Rough figures, taken from calculations and perturbed at random

formula; system; theory; remark; donor level (0/+) above E_v [eV]
corundum (Al2O3); Li incorporated on the Al sublattice (LiAl); approximate HSE06; the host may rearrange around Li_Al(+1); 1.57